Estimated by a model fitted to DFT

Im-3m Li(100) on R-3m BaSiF6(11-20) | surrogate r2SCAN+rVV10 (remark: this method failed a lab check: work of separation) | interfacial work of separation 0.69 J/m2
P63/mmc Mo2GaC(10-10) on Im-3m Mo(100) | surrogate r2SCAN+rVV10 | interfacial work of separation 3.78 J/m2
cubic AlP(110) on monoclinic Bi2O3(010) | surrogate r2SCAN+rVV10 | interfacial work of separation 0.8 J/m2
orthorhombic Co2Si(001) on tetragonal ZrSiS(001) | surrogate r2SCAN+rVV10 | interfacial work of separation 1.51 J/m2
cubic PdCu3(100) on orthorhombic ZrSi(010) | surrogate r2SCAN+rVV10 | interfacial work of separation 4.15 J/m2
Al(111) deposited on NaCl(110) (rock salt structure) | surrogate r2SCAN+rVV10 (remark: this method failed a lab check: a work of adhesion's change between two substrates) | interfacial work of separation 0.35 J/m2
cubic MgS(100) on cubic Cu3NbSe4(100) | surrogate r2SCAN+rVV10 | interfacial work of separation 0.55 J/m2
Fm-3m PbS(110) on Fd-3m MgAl2O4(110) | surrogate r2SCAN+rVV10 | interfacial work of separation 0.87 J/m2